Machine-learning estimates, not calculations

With ML-estimated r²SCAN+rVV10, we obtain for a HfSiO4(110) (I41/amd)/CsICl2(10-11) (R-3m) junction an interfacial work of separation of 0.7 J m⁻².
Calculations on a NaBr(110) (Fm-3m)/LaOCl(001) (P4/nmm) junction with ML-estimated r²SCAN+rVV10 yield an interfacial work of separation of 0.3 J m⁻².
Calculations on a Na(110) (Im-3m)/ScAl3(111) (Pm-3m) junction with ML-estimated r²SCAN+rVV10 yield an interfacial work of separation of 1 J m⁻².
With ML-estimated r²SCAN+rVV10, we obtain for the HfSiO4(100)–Pt(111) interface (remark: this method failed a lab check: a work of adhesion's change between two substrates) an interfacial work of separation of 1 J m⁻².
With ML-estimated r²SCAN+rVV10, we obtain for a ScB2(11-20) (P6/mmm)/ZrO2(100) (Pca21) junction (remark: this method failed a lab check: work of separation) an interfacial work of separation of 2 J m⁻².
With ML-estimated r²SCAN+rVV10, we obtain for a Ti2O3(0001) (R-3c)/Mg2Ge(111) (Fm-3m) junction (remark: this method failed a lab check: work of separation) an interfacial work of separation of 1.5 J m⁻².
Calculations on a CuAu(001) (P4/mmm)/Ta2C(01-11) (P-3m1) junction with ML-estimated r²SCAN+rVV10 yield an interfacial work of separation of 3.8 J m⁻².
With ML-estimated r²SCAN+rVV10, we obtain for a NbP(001) (I41md)/Cu15Si4(100) (I-43d) junction an interfacial work of separation of 3.9 J m⁻².
With ML-estimated r²SCAN+rVV10, we obtain for a MoO2(100) (P21/c)/ZnSnSb2(110) (I-42d) junction (remark: this method failed a lab check: work of separation) an interfacial work of separation of 0.8 J m⁻².
Calculations on CuZn(110) on WSi2(110) (molybdenum disilicide structure) with ML-estimated r²SCAN+rVV10 (remark: this method has passed no lab check, and failed one on pairs that react) yield an interfacial work of separation of 2.9 J m⁻².
With ML-estimated r²SCAN+rVV10, we obtain for an In(001) (I4/mmm)/Fe2O3(01-12) (R-3c) junction (remark: this method failed a lab check: work of separation) an interfacial work of separation of 0.9 J m⁻².
Calculations on a NbSe2(0001) (P63/mmc)/GeTe(100) (Fm-3m) junction with ML-estimated r²SCAN+rVV10 (remark: this method failed a lab check: work of separation) yield an interfacial work of separation of 0.4 J m⁻².
With ML-estimated r²SCAN+rVV10, we obtain for an Ag2F(01-11) (P-3m1)/CdSnAs2(100) (I-42d) junction (remark: this method failed a lab check: work of separation) an interfacial work of separation of 0.9 J m⁻².
Calculations on P41212 Ti5Si4(100) on C2/m SrBi2O4(100) with ML-estimated r²SCAN+rVV10 (remark: this method failed a lab check: work of separation) yield an interfacial work of separation of 1.3 J m⁻².
Calculations on a Na(110) (Im-3m)/TiGa3(112) (I4/mmm) junction with ML-estimated r²SCAN+rVV10 yield an interfacial work of separation of 1.1 J m⁻².
Calculations on a Gd2BiO2(101) (I4/mmm)/TaC(100) (Fm-3m) junction with ML-estimated r²SCAN+rVV10 yield an interfacial work of separation of 1.4 J m⁻².
Calculations on the Sr-terminated SrZrO3(010)–Be(0001) interface with ML-estimated r²SCAN+rVV10 (remark: this method failed a lab check: a work of adhesion's change between two substrates) yield an interfacial work of separation of 1 J m⁻².
Calculations on a CaSnO3(001) (Pnma)/Na2PtO2(010) (Immm) junction with ML-estimated r²SCAN+rVV10 yield an interfacial work of separation of 1.1 J m⁻².
With ML-estimated r²SCAN+rVV10, we obtain for a Cr2AlC(0001) (P63/mmc)/RbSmS2(10-14) (R-3m) junction (remark: this method failed a lab check: work of separation) an interfacial work of separation of 1.9 J m⁻².
With ML-estimated r²SCAN+rVV10, we obtain for a TiRu(110) (Pm-3m)/CsN3(100) (I4/mcm) junction (remark: this method failed a lab check: work of separation) an interfacial work of separation of 1.3 J m⁻².
Calculations on a CuGaO2(01-12) (R-3m)/ZnRh2O4(100) (Fd-3m) junction with ML-estimated r²SCAN+rVV10 yield an interfacial work of separation of 1.4 J m⁻².
Calculations on a B13C2(01-12) (R-3m)/PtSn(10-10) (P63/mmc) junction with ML-estimated r²SCAN+rVV10 yield an interfacial work of separation of 2.6 J m⁻².
Calculations on Fm-3m NdS(100) on P4/mmm TiAl(110) with ML-estimated r²SCAN+rVV10 yield an interfacial work of separation of 1.9 J m⁻².
Calculations on P63/mmc Ru(0001) on C2/m CoGe(110) with ML-estimated r²SCAN+rVV10 yield an interfacial work of separation of 4.3 J m⁻².